A fitted model's guesses for possibly hypothetical materials.

| compound | symmetry | system | method | remark | transition level above valence band (+1/0) [eV] |
|---|---|---|---|---|---|
| monoclinic Mg4Cu2Sr9O14 | C2/m | antisite Sr on the Mg sublattice | ML-HSE06 | further charges may be stable | 0.59 |
| tetragonal SrK2P4O12 | I-4 | N replacing O | ML-HSE06 | further charges may be stable | 0.43 |
| monoclinic ScAgBaSe3 | P2_1/m | Sr replacing Ag | ML-HSE06 | further charges may be stable | 1.42 |
| monoclinic AlSr2GeN | P2_1/m | Sc replacing Sr | ML-HSE06 | further charges may be stable | 0.62 |
| WMoN4 | Pmma | O on N's site | ML-r2SCAN with HSE06 band edges | further charges may be stable | 1.05 |
| Ca6PoO8 | Fm-3m | O vacancy | ML-r2SCAN with HSE06 band edges | further charges may be stable | 2.05 |
| Be3Ga4Si3B2P12 | P1 | Zn on Si's site | ML-r2SCAN with HSE06 band edges | further charges may be stable | 0.06 |
| trigonal SnLa2SrO6 | P312 | vacancy on the O sublattice | ML-r2SCAN with HSE06 band edges | further charges may be stable | 3.09 |
| hexagonal WSe2 (tungsten diselenide) | P6_3/mmc | Cl replacing Se | ML-r2SCAN+rVV10 with HSE06 band edges | further charges may be stable | 1.12 |
| orthorhombic In2BaSe4 | Fddd | Mg replacing In | ML-r2SCAN+rVV10 with HSE06 band edges | further charges may be stable | 0.35 |
| cubic NAs | F-43m | Ga replacing As | ML-HSE06 | further charges may be stable | 0.51 |
| tetragonal GeSe2 (germanium diselenide) | I-42d | As replacing Ge | ML-HSE06 | further charges may be stable | 1.14 |